Formula  Symmetry  Method  Shear modulus [GPa]
orthorhombic Fr$_2$PtSb$_2$  #63  ML-r2SCAN meta-GGA  6.5
monoclinic Cu$_3$TiTa$_3$O$_{11}$  #15  ML-r2SCAN meta-GGA  54
triclinic Ti$_{13}$Fe$_2$  #2  ML-r2SCAN meta-GGA  47.7
hexagonal Ti$_6$RhGe$_2$  #189  ML-r2SCAN meta-GGA  69